Estimated by a model fitted to DFT

With ML-predicted HSE06, we obtain for a C_Al substitution next to Ca on the Al site in wurtzite AlN [P63mc] (remark: shallow levels aren't counted) an energy of the -2/-3 transition above the valence band top of 5.37 eV.

Calculations on a C_i interstitial next to a cobalt interstitial in α-Al2O3 [R-3c] with ML-predicted HSE06 (remark: shallow levels aren't counted) yield a location of ε(0/-1) above the valence band edge of 5.12 eV.

Calculations on the 1NN complex of the H_i defect with Y on the Ga sublattice in monoclinic Ga2O3 with ML-predicted HSE06 yield a binding energy of the pair in charge state +1 of 0.13 eV.

Calculations on a N_i interstitial beside Ti substituting for Ga in zinc-blende GaP with ML-HSE06 yield a binding energy of the 0 complex of 1.16 eV.

With ML-estimated HSE06, we obtain for the 1NN complex of substitutional F on the C site with N on the C sublattice in diamond (remark: shallow levels aren't counted) a 0/-1 transition level relative to the CBM (downward) of 1.57 eV.

Calculations on Ag on Ga's site next to S on N's site in wurtzite GaN with estimated HSE06 yield a binding energy for all-neutral constituents of 3.26 eV.

Calculations on a single N atom replacing O as a nearest neighbour of the N_O substitutional defect in m-HfO2 with ML-predicted HSE06 yield a binding energy (attraction positive) for N_O(0) + N_O(+2) → N_O–N_O(+2) of 3.17 eV.

With ML-predicted HSE06, we obtain for interstitial H diffusion in LaAlO3 [R-3c] (rhombohedral, charge +1) a migration barrier of 0.5 eV.